Output of a DFT surrogate for real and hypothetical materials (not first-principles results)

Q: What does ML-DFT-r2SCAN give for Na2Ag2IrO4 [#121]?
A: The band gap E_g neglecting spin-orbit coupling (r2SCAN) is 0.62 eV.

Task: estimate the ML-DFT-r2SCAN result for Tm2Co2In [P4/mbm].
Answer: maximum plasma energy ħω_p 3.14 eV

Task: estimate the ML-DFT-r2SCAN result for BiPbF7 [#4] (T/K = 300).
Answer: median heat-carrier speed 1.59 km/s

Q: What does ML-DFT-r2SCAN give for LaCoIrIn2 [#119]?
A: The interband ε_2 at 5 eV is 7.11.

Q: What does ML-r2SCAN+rVV10 with HSE06 band edges give for a Mg-site vacancy in BaMgO2 [#62] (at the chemical potential limit most favorable to the defect) (remark: further charges may be stable)?
A: The defect formation energy of the +1 charge state for E_F at the valence band edge is 2.43 eV.

Task: estimate the ML-r2SCAN+rVV10 result for Tl2Sn2S5 [C2/c].
Answer: volume 26.3 Å³ per atom

Task: estimate the ML-DFT-r2SCAN result for Al4Zn2Ni3Pd12 [#71].
Answer: fraction of incident sunlight absorbed by an opaque specimen 34.8 %

Task: estimate the ML-DFT-r2SCAN result for the Ba7Si6O19(001) surface [#12].
Answer: mean of the two principal surface stresses (tension positive) 0.09 N/m